Mg2BN2Br [P-6m2] by ML-HSE06 -> predicted band gap 3.75 eV
amorphous In65Zn15Ga11Sn9 oxide by ML-r2SCAN+rVV10 (remark: a learned potential made the glass) -> formation energy -1.77 eV per atom